| crystal | space group | theory | result |
|---|---|---|---|
| orthorhombic CuN2O6 | #31 | ML-r²SCAN | hole eff. mass 6 m_e |
| Al2Mo3O12 | Pbcn | ML-r²SCAN | hole eff. mass 5 m_e |
| orthorhombic CoAg2CaF6 | #59 | ML-r2SCAN+U | hole eff. mass 13 m_e |
| triclinic Sn6Cd2Ca3Se14 | #2 | ML-r2SCAN+rVV10 | hole eff. mass 1.1 m_e |
| orthorhombic MgCaNa4I4Br4 | #44 | ML-r²SCAN | hole eff. mass 2.0 m_e |
| Ba2NiTeO6 | R-3m | ML-r2SCAN+U | hole eff. mass 3.2 m_e |
| tetragonal SrCs2O2 | #139 | ML-r2SCAN+rVV10 | hole eff. mass 2.6 m_e |
| orthorhombic AgLaSrTe3 | #63 | ML-r2SCAN+rVV10 | hole eff. mass 0.7 m_e |
| monoclinic Pu2UCs3Te6 | #12 | ML-r2SCAN+rVV10 | hole eff. mass 4 m_e |
| C20H19ClN2O | P1 | ML-r2SCAN+rVV10 | hole eff. mass 11 m_e |
| orthorhombic SrLi2F4 | #74 | ML-r2SCAN+U | hole eff. mass 5 m_e |
| orthorhombic Sn4Rb2Te3Se3F2 | #19 | ML-r²SCAN | hole eff. mass 1.6 m_e |
| monoclinic InBeAgTe3 | #8 | ML-HSE06 with spin-orbit coupling where it matters, averaged at 300 K, over all directions | HSE06 mean hole effective mass mh* 0.4 m_e |
| monoclinic CaZnS2O6 | #14 | ML-r²SCAN | hole eff. mass 6 m_e |
| triclinic Bi2ZnS2Se2 | #1 | ML-r2SCAN+rVV10 | hole eff. mass 0.7 m_e |
| GeInBrCl2 | P21/m | ML-r2SCAN+rVV10 | hole eff. mass 1.0 m_e |
| tetragonal HgC4N2H4Br2 | #79 | ML-r2SCAN+rVV10 | hole eff. mass 1.8 m_e |
| triclinic C14H11RhTaO2 | #2 | ML-r2SCAN+rVV10 | hole eff. mass 10 m_e |
| C14H12O8Ti4 | P-1 | ML-r2SCAN+rVV10 | hole eff. mass 7 m_e |
| monoclinic TiCrY2O6 | #14 | ML-r2SCAN+U | hole eff. mass 5 m_e |
| NaBa4Sb3O12 | Im-3m | ML-r²SCAN | hole eff. mass 2.6 m_e |
| LiInMoF6 | P312 | ML-r2SCAN+U | hole eff. mass 1.9 m_e |
| monoclinic CdZnTl4B4O10 | #7 | ML-r²SCAN | hole eff. mass 3.0 m_e |
| Er4Ge2O7Se3 | I41/amd | ML-r²SCAN | hole eff. mass 1.1 m_e |